Rough figures, taken from calculations and perturbed at random.

In the approximate r2SCAN+rVV10 with HSE06 band edges description of the GaTe/ZrS3 vdW heterojunction (remark: this method failed a lab check: barrier for holes), the hole barrier from the lower sheet into the upper is -0.84 eV.
The value we adopt for the approximate r2SCAN+rVV10 with HSE06 band edges hole barrier from the lower sheet into the upper of phosphorene on TiNBr (remark: unreliable, as it has next to no gap; this method failed a lab check: barrier for holes) is about -0.76 eV.
Approximate r2SCAN+rVV10 with HSE06 band edges puts the hole barrier from the lower sheet into the upper for Mo0.25W0.75Se2 on PtSe2 (remark: this method failed a lab check: barrier for holes) at about -0.47 eV.
Property: hole barrier from the lower sheet into the upper; system: the InSe/ZrNCl vdW heterojunction (remark: this method failed a lab check: barrier for holes); approximate r2SCAN+rVV10 with HSE06 band edges value: -0.94 eV.
Property: hole barrier from the lower sheet into the upper; system: the Mo0.5W0.5S2/WTe2 vdW heterojunction (remark: this method failed a lab check: barrier for holes); approximate r2SCAN+rVV10 with HSE06 band edges value: 1.4 eV.
The entry for the WTeS/WTeSe vdW heterojunction (remark: this method failed a lab check: barrier for holes) records the approximate r2SCAN+rVV10 with HSE06 band edges hole barrier from the lower sheet into the upper as about 1.2 eV.
Within approximate r2SCAN+rVV10 with HSE06 band edges, the hole barrier from the lower sheet into the upper for the MoSeTe/GaS vdW heterojunction (remark: this method failed a lab check: barrier for holes) comes to about -1.3 eV.
System: MoSe2 on HfNBr (remark: this method failed a lab check: barrier for holes); functional: approximate r2SCAN+rVV10 with HSE06 band edges; hole barrier from the lower sheet into the upper: about -1.89 eV.
Next is the MoSTe/MoSeS vdW heterojunction (remark: this method failed a lab check: barrier for holes), where approximate r2SCAN+rVV10 with HSE06 band edges puts the hole barrier from the lower sheet into the upper at -1.4 eV.
For the Ca(OH)2/WS2 vdW heterojunction (remark: this method failed a lab check: barrier for holes), we find the approximate r2SCAN+rVV10 with HSE06 band edges hole barrier from the lower sheet into the upper to be 0.11 eV.
Modelling the MoTe2/WSe2 vdW heterojunction (remark: this method failed a lab check: barrier for holes) with approximate r2SCAN+rVV10 with HSE06 band edges, one finds that the hole barrier from the lower sheet into the upper is -0.05 eV.
